{"compound": "Y4Cd2PAu", "space_group": "Cmcm", "method": "ML-r2SCAN+rVV10", "bulk modulus [GPa]": 73}
{"compound": "Cd4Zn8Se6S3O3", "space_group": "Pmn21", "system": "neutral point defect V_Cd, under cadmium-rich conditions", "method": "ML-r²SCAN", "E_form [eV]": 3.27}